Values estimated by a neural network for materials that may not exist

ML-HSE06+SOC run on CdSe/MgS0.5625Te0.4375 on Zn0.875Mg0.125Te(001) (remark: this method failed a lab check) finished: band offset CBM(MgS0.5625Te0.4375) − CBM(CdSe) = 1.5 eV
ML-HSE06+SOC run on InxGa1−xAs (x = 0.5)/In0.375Al0.625As0.75P0.25 interface on AlAs0.75Sb0.25(001) (remark: this method failed a lab check) finished: band offset CBM(In0.375Al0.625As0.75P0.25) − CBM(In0.5Ga0.5As) = 0.8 eV
ML-HSE06+SOC run on Al0.5625Ga0.4375As/GaAs0.6875Sb0.3125 on InP(110) (remark: this method failed a lab check) finished: band offset CBM(GaAs0.6875Sb0.3125) − CBM(Al0.5625Ga0.4375As) = -0.3 eV
ML-HSE06+SOC run on Zn0.8125Cd0.1875S0.0625Se0.9375/GaP1−xSbx (x = 0.375) interface on GaAs(001) (remark: this method failed a lab check) finished: band offset CBM(GaP0.625Sb0.375) − CBM(Zn0.8125Cd0.1875S0.0625Se0.9375) = 0.4 eV
ML-HSE06+SOC run on ZnTe/Zn0.75Cd0.25Se0.25Te0.75 interface on InP(001) (remark: this method failed a lab check) finished: band offset CBM(Zn0.75Cd0.25Se0.25Te0.75) − CBM(ZnTe) = -0.6 eV
ML-HSE06+SOC run on In0.5625Al0.4375As/AlAs0.3125Sb0.6875 on GaSb(001) (remark: this method failed a lab check) finished: band offset CBM(AlAs0.3125Sb0.6875) − CBM(In0.5625Al0.4375As) = 0.7 eV
ML-HSE06+SOC run on In0.3125Al0.6875As0.5Sb0.5/InAs interface on InAs(001) (remark: this method failed a lab check) finished: band offset CBM(InAs) − CBM(In0.3125Al0.6875As0.5Sb0.5) = -1.1 eV
ML-HSE06+SOC run on InAs0.0625P0.9375/In0.25Ga0.75As0.4375Sb0.5625 on Si0.75Ge0.25(001) (remark: this method failed a lab check) finished: band offset CBM(In0.25Ga0.75As0.4375Sb0.5625) − CBM(InAs0.0625P0.9375) = 0.2 eV
ML-HSE06+SOC run on Si0.5Ge0.4375Sn0.0625/Si1−xGex (x = 0.5) interface on Ge(110) (remark: this method failed a lab check) finished: band offset CBM(Si0.5Ge0.5) − CBM(Si0.5Ge0.4375Sn0.0625) = 0.0 eV
ML-HSE06+SOC run on Ge0.96875Sn0.03125/Si0.1875Ge0.8125 on GaAs(001) (remark: this method failed a lab check) finished: band offset CBM(Si0.1875Ge0.8125) − CBM(Ge0.96875Sn0.03125) = 0.1 eV
ML-HSE06+SOC run on ZnxMg1−xTe (x = 0.5625)/In0.25Al0.4375Ga0.3125Sb interface on GaSb(001) (remark: this method failed a lab check) finished: band offset CBM(In0.25Al0.4375Ga0.3125Sb) − CBM(Zn0.5625Mg0.4375Te) = -0.3 eV
ML-HSE06+SOC run on InxAl1−xAs (x = 0.375)/In0.5Al0.375Ga0.125As interface on InP(001) (remark: this method failed a lab check) finished: band offset CBM(In0.5Al0.375Ga0.125As) − CBM(In0.375Al0.625As) = -0.3 eV